Estimated by a model fitted to DFT

Within ML-r²SCAN+rVV10, a film of tetragonal ZnAl2Se4 (001) on tetragonal Sr2ZnN2 (001) is found to have a separation work of 1.51 J/m².

Within ML-r²SCAN+rVV10, a film of orthorhombic ZrGe (001) on cubic VTc (110) is found to have a separation work of 3.51 J/m².